Bi2MgZnSe6 (R3) by ML-r²SCAN+U → mean sound speed 1.79 km/s
Gd$_{6}$CoI$_{10}$ (gadolinium cobalt iodide) (P$\bar{1}$) by ML-r²SCAN+rVV10 → mean sound speed 1.63 km/s
Ca$_{3}$Pd$_{4}$Ge$_{4}$ (calcium palladium germanide) (Immm) by ML-DFT (r2SCAN) → mean sound speed 2.59 km/s
CuZr2NiAu2Al3 (Amm2) by ML-DFT (r2SCAN) → mean sound speed 3.02 km/s
intermetallic La$_{2}$Rh$_{4}$Al$_{3}$Sn (P$\bar{4}$m2) by ML-DFT (r2SCAN) → mean sound speed 2.30 km/s
CaH$_{8}$Pb$_{4}$C$_{2}$N$_{6}$O$_{8}$ (P$\bar{1}$) by ML-r²SCAN+rVV10 → mean sound speed 1.68 km/s
CaRu2GeSi (I4mm) by ML-DFT (r2SCAN) → mean sound speed 3.50 km/s
GeCoO4 (Cmmm) by ML-DFT (r2SCAN) → mean sound speed 5.31 km/s
Sr$_{5}$ZnSi (strontium zinc silicide) (P4/mmm) by ML-DFT (r2SCAN) → mean sound speed 2.26 km/s
Mg$_{2}$CaMo$_{2}$O$_{8}$ (magnesium calcium molybdenum oxide) (P$\bar{1}$) by ML-r²SCAN+U → mean sound speed 3.94 km/s
Th$_{4}$Ru$_{7}$As$_{6}$ (thorium ruthenium arsenide) (Im$\bar{3}$m) by ML-DFT (r2SCAN) → mean sound speed 3.07 km/s
ordered Ba$_{0.5}$Sr$_{0.5}$MnV$_{2}$O$_{8}$ (P$\bar{3}$m1) by ML-DFT (r2SCAN) → mean sound speed 3.48 km/s
intermetallic ZrTiZn (Imma) by ML-DFT (r2SCAN) → mean sound speed 3.31 km/s
Ca$_{6}$MoW$_{2}$N$_{9}$ (calcium molybdenum tungsten nitride) (Cm) by ML-DFT (r2SCAN) → mean sound speed 3.44 km/s
intermetallic PdMgRh$_{2}$Ga$_{2}$ (P$\bar{3}$m1) by ML-DFT (r2SCAN) → mean sound speed 3.17 km/s
La$_{3}$C$_{2}$ (lanthanum carbide) (R$\bar{3}$m) by ML-r²SCAN+rVV10 → mean sound speed 1.60 km/s
intermetallic La$_{12}$Zn$_{19}$Co$_{6}$Ag$_{3}$ (P$\bar{6}$) by ML-DFT (r2SCAN) → mean sound speed 2.16 km/s
HfPt3Ga4 (P4/mmm) by ML-DFT (r2SCAN) → mean sound speed 1.69 km/s
Dy$_{2}$Al$_{2}$TeWO$_{12}$ (P$\bar{3}$1c) by ML-r²SCAN+U → mean sound speed 3.91 km/s
Te$_{5}$Ni$_{4}$Al (P4/m) by ML-DFT (r2SCAN) → mean sound speed 1.90 km/s
LiBaCuSnS$_{4}$ (I$\bar{4}$) by ML-r²SCAN+rVV10 → mean sound speed 2.56 km/s
CsPtRh3O8 (P63/mmc) by ML-r²SCAN+U → mean sound speed 2.47 km/s
intermetallic LaHf$_{2}$Zn (I4/mmm) by ML-DFT (r2SCAN) → mean sound speed 2.19 km/s
TaBePd2 (C222) by ML-DFT (r2SCAN) → mean sound speed 2.88 km/s
YMn5Zn7 (Cm) by ML-DFT (r2SCAN) → mean sound speed 3.06 km/s
K$_{3}$ZnH$_{5}$ (potassium zinc hydride) (I4/mcm) by ML-DFT (r2SCAN) → mean sound speed 2.83 km/s
Sn$_{3}$BiAs$_{4}$Se$_{8}$ (P$\bar{1}$) by ML-r²SCAN+rVV10 → mean sound speed 1.70 km/s
NaMg$_{4}$V$_{3}$SnO$_{13}$ (P$\bar{1}$) by ML-DFT (r2SCAN) → mean sound speed 3.97 km/s
intermetallic Ce$_{2}$Co$_{12}$Sn$_{7}$ (P2$_{1}$/m) by ML-DFT (r2SCAN) → mean sound speed 2.58 km/s
Na2AgI3 (Pnma) by ML-r²SCAN+rVV10 → mean sound speed 1.40 km/s
BaPtCu2F8 (I-4) by ML-DFT (r2SCAN) → mean sound speed 1.53 km/s
intermetallic BaRhZn (P312) by ML-DFT (r2SCAN) → mean sound speed 1.80 km/s